Properties predicted by machine learning for materials that may not exist:

When tetragonal BaSiZn (space group I41md, #109) is calculated with ML-r²SCAN, the plasma frequency is 1.99 eV.

When HfPdCu (space group P4/nmm) is calculated with ML-r²SCAN, the plasma frequency is 4.36 eV.

We ran ML-r²SCAN on triclinic CaCd10Gd2Pd5 (space group P1, #1) and found that its plasma frequency is 3.51 eV.

We ran ML-r²SCAN on orthorhombic Al15HfMg2Mn18 (space group Immm, #71) and found that its plasma frequency is 2.16 eV.

We ran ML-r²SCAN on orthorhombic B4RhTi (space group Immm, #71) and found that its plasma frequency is 4.03 eV.

When tetragonal Be9Cu4Pd5 (space group P4/mmm, #123) is calculated with ML-r²SCAN, the plasma frequency is 6.44 eV.

When Be2BMo2Rh4 (space group P-62m) is calculated with ML-r²SCAN, the plasma frequency is 4.02 eV.

When monoclinic Ba9Pd2Rh12Sn16 (space group P2, #3) is calculated with ML-r²SCAN, the plasma frequency is 2.29 eV.

When tetragonal AgAu4Sr5 (space group P4/mmm, #123) is calculated with ML-r²SCAN, the plasma frequency is 5.46 eV.

We ran ML-r²SCAN on rhombohedral Ba2PdPt3 (space group R-3m, #166) and found that its plasma frequency is 3.03 eV.

When orthorhombic FePt2W (space group Pmmm, #47) is calculated with ML-r²SCAN, the plasma frequency is 4.82 eV.

We ran ML-r²SCAN on tetragonal AlSb2Ta5 (space group I4/mcm, #140) and found that its plasma frequency is 3.17 eV.

When Bi3P2Se (space group P-3m1) is calculated with ML-r²SCAN, the plasma frequency is 4.49 eV.

When tetragonal BiYZn2 (space group P4/mmm, #123) is calculated with ML-r²SCAN, the plasma frequency is 5.91 eV.

We ran ML-r²SCAN on orthorhombic GeMnPt (space group Pnma, #62) and found that its plasma frequency is 3.99 eV.

When triclinic Hf9Mo4Si2Sn3 (space group P-1, #2) is calculated with ML-r²SCAN, the plasma frequency is 2.11 eV.

We ran ML-r²SCAN on rhombohedral Ca3Cu7Pt2 (space group R-3m, #166) and found that its plasma frequency is 4.06 eV.

We ran ML-r²SCAN on CaY2Mg6 (space group P6/mmm) and found that its plasma frequency is 4.14 eV.

We ran ML-r²SCAN on tetragonal PtRhZr6 (space group I4/mmm, #139) and found that its plasma frequency is 3.81 eV.

When tetragonal Ni10Pd2Pt3 (space group P4/mmm, #123) is calculated with ML-r²SCAN, the plasma frequency is 5.78 eV.

When rhombohedral Ce2Fe17H3 (space group R-3m, #166) is calculated with ML-r²SCAN, the plasma frequency is 2.35 eV.

When orthorhombic BRhTa (space group Cmcm, #63) is calculated with ML-r²SCAN, the plasma frequency is 4.86 eV.

When monoclinic Ba6In2O (space group P21/c, #14) is calculated with ML-r2SCAN, from the Fermi surface, the mean plasma frequency is 1.21 eV.

We ran ML-r²SCAN on Mg3ZnGa3Fe8Sn9 (space group R-3m) and found that its plasma frequency is 2.29 eV.

When trigonal InNZn2 (space group P3m1, #156) is calculated with ML-r²SCAN, the plasma frequency is 5.53 eV.

When Sr3Rh2CoSn3 (space group P-62m) is calculated with ML-r²SCAN, the plasma frequency is 2.64 eV.

When orthorhombic CuNiPtSn (space group Pmmm, #47) is calculated with ML-r²SCAN, the plasma frequency is 5.58 eV.

We ran ML-r²SCAN on Ti6Rh5Pd (space group Immm) and found that its plasma frequency is 4.10 eV.

When cubic La2MgOs2 (space group F-43m, #216) is calculated with ML-r²SCAN, the plasma frequency is 1.93 eV.

When orthorhombic Cr3MnPd12 (space group I222, #23) is calculated with ML-r²SCAN, the plasma frequency is 2.83 eV.

When Rh2AgGa2 (space group P4/mbm) is calculated with ML-r²SCAN, the plasma frequency is 4.64 eV.

We ran ML-r²SCAN on Sc2Ag2SnRh (space group P-3m1) and found that its plasma frequency is 3.66 eV.